Predictions of a model fitted to DFT

ML-r²SCAN run on amorphous SiO2–HfO2 dielectric stack incorporating a layer of Ga–P–O with cation fractions of 75% Ga and 25% P (remark: a learned potential made the glass; this method failed a lab check; the HfO2 is largely crystalline) finished: ΔVth = 0.00 V
an ML model of the study of a defect (r²SCAN, against HSE06's band edges) run on chalcopyrite BeSnP2, substitutional aluminum impurity at the tin site (AlSn) (remark: further charges may be stable) finished: defect formation enthalpy at mid-gap EF under the growth conditions most favourable to the defect = 0.1 eV